Output of a DFT surrogate for materials that may not exist (not first-principles results)

[ML-r2SCAN] non-crystalline Y0.52Al0.48O1.31N0.13 (remark: a learned potential made the glass): E_form = -3.23 eV per atom
[ML-r2SCAN] non-crystalline SiO2–Sc2O3–La2O3 (89.5 mol% SiO2, 5.5 mol% Sc2O3, 5 mol% La2O3) (remark: a learned potential made the glass): E_form = -3.05 eV per atom
[ML-r2SCAN] non-crystalline Al2O3–SiO2–Sc2O3 (39.2 mol% Al2O3, 46.2 mol% SiO2, 14.6 mol% Sc2O3) (remark: a learned potential made the glass): E_form = -3.16 eV per atom
[ML-r2SCAN+D3] non-crystalline Sn16Ge30S54 (at.%) (remark: a learned potential made the glass): E_form = -0.28 eV per atom
[ML-r2SCAN] non-crystalline La0.49Si0.39Al0.12O1.09N0.4 (remark: a learned potential made the glass): E_form = -2.83 eV per atom
[ML-r2SCAN] amorphous Sc39Al38Ti14Si9 oxide (remark: a learned potential made the glass): E_form = -3.30 eV per atom
[ML-r2SCAN+D3] non-crystalline Al6As4Te90 (at.%) (remark: a learned potential made the glass): E_form = 0.06 eV per atom
[ML-r2SCAN] amorphous Si56Sr30Mg14 oxynitride with 34% N (remark: a learned potential made the glass): E_form = -2.40 eV per atom
[ML-r2SCAN+D3] amorphous Te11Si25S64 (remark: a learned potential made the glass): E_form = -0.45 eV per atom
[ML-r2SCAN] non-crystalline SiO2–Y2O3 (70.1 mol% SiO2, 29.9 mol% Y2O3) (remark: a learned potential made the glass): E_form = -3.34 eV per atom
[ML-r2SCAN] amorphous Si62Y23Sc15 oxynitride with 31% N (remark: a learned potential made the glass): E_form = -2.61 eV per atom
[ML-r2SCAN+D3] non-crystalline As20Te72Se8 (at.%) (remark: a learned potential made the glass): E_form = 0.11 eV per atom
[ML-r2SCAN+D3] non-crystalline Ge26Se74 (at.%) (remark: a learned potential made the glass): E_form = -0.13 eV per atom
[ML-r2SCAN] non-crystalline Al2O3–Ta2O5 (73 mol% Al2O3, 27 mol% Ta2O5) (remark: a learned potential made the glass): E_form = -3.06 eV per atom
[ML-r2SCAN+D3] non-crystalline As34Te66 (at.%) (remark: a learned potential made the glass): E_form = 0.12 eV per atom
[ML-r2SCAN] non-crystalline GeO2–Y2O3 (83.7 mol% GeO2, 16.3 mol% Y2O3) (remark: a learned potential made the glass): E_form = -2.51 eV per atom